Surrogate-model predictions

With surrogate r²SCAN+rVV10, we obtain for hexagonal LaGa2 (10-12)/cubic MgO (100) (remark: this method failed a lab check: work of separation) an interfacial work of separation of 0.8 J/m².
Calculations on Fm-3m Au(111) on Cmcm CaAg(001) with surrogate r²SCAN+rVV10 yield an interfacial work of separation of 2.4 J/m².
Calculations on Pt (111)/bismite-structured Bi2O3 (−101) with surrogate r²SCAN+rVV10 (remark: this method failed a lab check: a work of adhesion's change between two substrates) yield an interfacial work of separation of 1.1 J/m².
With surrogate r²SCAN+rVV10, we obtain for Cu(111) on CeO2(110) (fluorite structure) (remark: this method failed a lab check: a work of adhesion's change between two substrates) an interfacial work of separation of 1.2 J/m².
Calculations on cubic Ac (111)/tetragonal Ni2B (101) with surrogate r²SCAN+rVV10 yield an interfacial work of separation of 3.3 J/m².
Calculations on tetragonal Gd2BiO2 (001)/cubic Hg3S2Cl2 (100) with surrogate r²SCAN+rVV10 (remark: this method failed a lab check: work of separation) yield an interfacial work of separation of 2.8 J/m².
Calculations on orthorhombic WP2 (010)/tetragonal Zr5Te4 (110) with surrogate r²SCAN+rVV10 yield an interfacial work of separation of 1.2 J/m².
Calculations on cubic AuZn (100)/orthorhombic Cu2SnTe3 (010) with surrogate r²SCAN+rVV10 yield an interfacial work of separation of 1.1 J/m².